Machine-learning estimates, not calculations

A Zn-vacancy complex (Zn_Ge–V_Ge) in diamond-cubic Ge (#227) was studied in ML-HSE06 (remark: shallow levels aren't counted), where its transition level below conduction band (-1/-2) equals 0.46 eV.

The Ag-Te pair (Ag_Ga–Te_As) in CuAu-type In0.5Ga0.5As (long-range-ordered alloy) was studied in surrogate HSE06 (remark: shallow levels aren't counted), where its transition level below conduction band (0/-1) equals 0.5 eV.

Within surrogate HSE06, the Cu-H pair (Cu_i–H_i) in low quartz (SiO2) (remark: shallow levels aren't counted) is found to have a transition level below conduction band (+3/+2) of 7.11 eV.

The Zn-Na pair (Zn_Y–Na_i) in cubic Y2O3 (#206) was studied in ML-predicted HSE06 (remark: shallow levels aren't counted), where its transition level below conduction band (+1/0) equals 4.85 eV.

The C-Si pair (C_Ti–Si_Ti) in antiferrodistortive SrTiO3 was studied in estimated HSE06 (remark: shallow levels aren't counted), where its transition level below conduction band (+1/0) equals 2.84 eV.

Ga on Ti's site next to interstitial Fe in rutile TiO2 (P42/mnm) was studied in surrogate HSE06 (remark: shallow levels aren't counted), where its transition level below conduction band (+3/+2) equals 3.07 eV.

The I-S pair (I_Si–S_Si) in Si-I was studied in ML-predicted HSE06 (remark: shallow levels aren't counted), where its transition level below conduction band (+3/+2) equals 0.7 eV.

La on Si's site next to a vacancy of O in ZrSiO4 (I41/amd) was studied in ML-predicted HSE06 (remark: shallow levels aren't counted), where its transition level below conduction band (-1/-2) equals 0.34 eV.